At the ML-r²SCAN+rVV10 with HSE06 band edges level, C on P's site in CuIn3P2Te2 in P-4m2 (remark: further charges may be stable) shows an ε(1−/0) − E_v of 0.01 eV.